Predictions of a model fitted to DFT (not simulated directly).

We ran ML-r2SCAN+rVV10 on amorphous Hf43Sb22Nb18Sn17 oxide (remark: a learned potential made the glass) and found that its density is 7.08 g/cc. We ran ML-r2SCAN+rVV10 on melt-quenched amorphous magnesium aluminum boron oxynitride (Mg$_{0.47}$Al$_{0.46}$B$_{0.07}$O$_{0.568}$N$_{0.465}$) (remark: a learned potential made the glass) and found that its density is 2.88 g/cc. We ran ML-r2SCAN+rVV10 on melt-quenched amorphous Te$_{0.58}$Al$_{0.25}$S$_{0.12}$Ag$_{0.05}$ (remark: a learned potential made the glass) and found that its density is 4.91 g/cc. When melt-quenched amorphous Lu$_{0.58}$Hf$_{0.42}$O$_{1.71}$ is calculated with ML-r2SCAN+rVV10 (remark: a learned potential made the glass), the density is 9.36 g/cc. We ran ML-r2SCAN+rVV10 on melt-quenched amorphous Si$_{0.51}$B$_{0.34}$Al$_{0.15}$O$_{1.75}$ (remark: a learned potential made the glass) and found that its density is 2.14 g/cc. When amorphous Ag60Si34Ga6 oxide is calculated with ML-r2SCAN+rVV10 (remark: a learned potential made the glass), the density is 5.33 g/cc. We ran ML-r2SCAN+rVV10 on amorphous Ti85La15 oxynitride with 54% N (remark: a learned potential made the glass) and found that its density is 4.62 g/cc. We ran ML-r2SCAN+rVV10 on amorphous Zr94La6 oxide (remark: a learned potential made the glass) and found that its density is 5.57 g/cc. We ran ML-r2SCAN+rVV10 on melt-quenched amorphous Zn$_{0.51}$Ga$_{0.39}$W$_{0.1}$O$_{1.4}$ (remark: a learned potential made the glass) and found that its density is 5.65 g/cc. When melt-quenched amorphous S$_{0.56}$Al$_{0.18}$Te$_{0.16}$Se$_{0.1}$ is calculated with ML-r2SCAN+rVV10 (remark: a learned potential made the glass), the density is 3.28 g/cc. When amorphous In57Ga16Al17Sn10 oxide is calculated with ML-r2SCAN+rVV10 (remark: a learned potential made the glass), the density is 6.09 g/cc. When a-Fe$_{0.64}$Co$_{0.15}$Ta$_{0.14}$B$_{0.07}$ is calculated with ML-r2SCAN (remark: a learned potential made the glass), the density is 9.67 g/cc.